{"formula": "Pt3Ta2Se8", "sg": "Pbam, orthorhombic", "case": "La_Pt defect", "xc": "ML-r2SCAN with HSE06 band edges", "remark": "further charges may be stable", "trap level Et − Ev (+/0) [eV]": 1.00}